SnMgF6 (space group R-3, No. 148); ML-HSE06; electronic contribution to the dielectric constant: 2.0